Estimated by a model fitted to DFT

ZrRh$_{3}$(100) (Pm$\bar{3}$m) on a PtGe$_{2}$(101) (Pnnm) substrate by estimated r²SCAN+rVV10 → work of separation 3.81 J/m2
In(110) (I4/mmm) on a HfO$_{2}$(010) (Pbca) substrate by estimated r²SCAN+rVV10 (remark: this method failed a lab check: work of separation) → work of separation 0.76 J/m2
Nb$_{3}$Sn(110) (Pm$\bar{3}$n) on a TmMg(110) (Pm$\bar{3}$m) substrate by estimated r²SCAN+rVV10 → work of separation 3.1 J/m2
TiN(001) on LaGaO3(120) (orthorhombic perovskite structure) by estimated r²SCAN+rVV10 (remark: this method failed a lab check: a work of adhesion's change between two substrates) → work of separation 1.18 J/m2
Ti$_{2}$InN(0001) (P6$_{3}$/mmc) on an AlGaAs$_{2}$(100) (P$\bar{4}$m2) [zincblende (110)] substrate by estimated r²SCAN+rVV10 (remark: this method failed a lab check: work of separation) → work of separation 2.96 J/m2
Pm-3m LuMg(110) on F-43m TiPtGe(110) by estimated r²SCAN+rVV10 (remark: this method failed a lab check: work of separation) → work of separation 3.15 J/m2
Pd$_{3}$Sn(100) (Pm$\bar{3}$m) on a CuAu(110) (P4/mmm) substrate by estimated r²SCAN+rVV10 → work of separation 3.17 J/m2
CaH$_{2}$(011) (Pnma) on a BaMg$_{2}$Bi$_{2}$(10$\bar{1}$1) (P$\bar{3}$m1) substrate by estimated r²SCAN+rVV10 → work of separation 0.94 J/m2
I23 Bi12GeO20(100) on F-43m BeS(100) by estimated r²SCAN+rVV10 → work of separation 1.4 J/m2
BaMg$_{2}$P$_{2}$(0001) (P$\bar{3}$m1) on a Cs$_{2}$HgO$_{2}$(001) (I4/mmm) substrate by estimated r²SCAN+rVV10 → work of separation 0.32 J/m2
DyH$_{2}$(111) (Fm$\bar{3}$m) on a FePd(101) (P4/mmm) substrate by estimated r²SCAN+rVV10 → work of separation 2.32 J/m2
TiRu(111) (Pm$\bar{3}$m) on a HfTe$_{3}$(001) (P2$_{1}$/m) substrate by estimated r²SCAN+rVV10 → work of separation 2.37 J/m2
Ta$_{3}$AlC$_{2}$(0001) (P6$_{3}$/mmc) on a Ti$_{2}$GaN(0001) (P6$_{3}$/mmc) substrate by estimated r²SCAN+rVV10 → work of separation 6.18 J/m2
Tc(0001) (P6$_{3}$/mmc) on a CaTi$_{2}$O$_{4}$(021) (Cmcm) substrate by estimated r²SCAN+rVV10 → work of separation 3.2 J/m2
FeCo(110) (Pm$\bar{3}$m) on a CuInSe$_{2}$(101) (I$\bar{4}$2d) substrate by estimated r²SCAN+rVV10 (remark: this method failed a lab check: work of separation) → work of separation 1.99 J/m2
Ti$_{3}$B$_{4}$(001) (Immm) on a Hf$_{2}$Ge(211) (I4/mcm) substrate by estimated r²SCAN+rVV10 → work of separation 3.18 J/m2